Estimates, from a fitted model

Columns: ML-estimated atomic volume [Å³]; ML-estimated shear modulus G [GPa]; ML-estimated formation enthalpy [eV per atom]
NbF2 (Fm-3m), 12.94 31 -2.51
K2BaV2O7 (P21/c), 16.73 17 -2.65
SrMoRh2O7, 12.64 50 -1.82
YSrC4N7, 14.16 29 -0.56
Na6PbS5, 23.5 14 -1.05
Hf3Ag2F14, 13.85 19 -3.40
H7C6LiIBr2O3, 13.89 6.0 -0.48
Ho2SiB2O8, 10.22 90 -3.40